Surrogate-model predictions

compound & method & remark & result \\
\hline
SrGa$_4$O$_7$(110) covered by Ta$_2$C(10$\bar{1}$0) & ML-estimated r2SCAN+rVV10 & this method failed a lab check: work of separation & separation work 2.55 J/m^2 \\
KAgO(110) covered by TiO$_2$(101) [P4$_2$/mnm] & ML-estimated r2SCAN+rVV10 & - & separation work 0.82 J/m^2 \\
Nb(110)/Bi$_2$O$_3$($\bar{1}$01) interface & ML-estimated r2SCAN+rVV10 & this method failed a lab check: a work of adhesion's change between two substrates & ideal work of separation (W$_{sep}$) 2.63 J/m^2 \\
C2/m In2Si2O7(010) on Pnma YAlO3(001) & ML-estimated r2SCAN+rVV10 & - & separation work 1.78 J/m^2 \\
ZnWO$_4$(010) covered by HgF$_2$(110) & ML-estimated r2SCAN+rVV10 & - & separation work 0.7 J/m^2 \\
NdScO$_3$(100) covered by PtSn$_2$(110) & ML-estimated r2SCAN+rVV10 & this method failed a lab check: work of separation & separation work 0.84 J/m^2 \\
Sr(111)/Ca-terminated CaTiO$_3$(010) interface & ML-estimated r2SCAN+rVV10 & this method failed a lab check: a work of adhesion's change between two substrates & ideal work of separation (W$_{sep}$) 0.71 J/m^2 \\
Pnma Pt2Ge3(100) on Fm-3m Mg2Ge(110) & ML-estimated r2SCAN+rVV10 & this method failed a lab check: work of separation & separation work 1.91 J/m^2 \\
TiRu(110) covered by PtCoO$_2$(0001) & ML-estimated r2SCAN+rVV10 & - & separation work 6.96 J/m^2 \\
P4/mmm PdHg(111) on Fm-3m Yb(111) & ML-estimated r2SCAN+rVV10 & - & separation work 2.83 J/m^2 \\
LaScO$_3$(001) covered by SiB$_3$(110) & ML-estimated r2SCAN+rVV10 & - & separation work 2.16 J/m^2 \\
PdAs$_2$(100) covered by Al(100) & ML-estimated r2SCAN+rVV10 & - & separation work 1.73 J/m^2 \\